Machine-learning estimates, not calculations

formula & symmetry & system & functional & remark & result \\
\hline
diamond & - & F interstitial paired with the O-on-C substitution at nearest-neighbour distance & ML-HSE06 & shallow levels aren't counted & location of ε(-1/-2) above the valence band edge 5.24 eV \\
4H-SiC & - & S occupying one C site paired with a single Pt atom replacing Si at nearest-neighbour distance & ML-estimated HSE06 & shallow levels aren't counted & -1/-2 level relative to the VBM 3.04 eV \\
c-In2O3 & - & As at a site normally held by In paired with Be at a site normally held by In at nearest-neighbour distance & ML-HSE06 & shallow levels aren't counted & ε(+2/+1) above the valence band maximum 0.66 eV \\
wurtzite GaN & P63mc & Ti on Ga's site next to interstitial F & ML-HSE06 & shallow levels aren't counted & (+2/+1) level measured from the valence band maximum 0.23 eV \\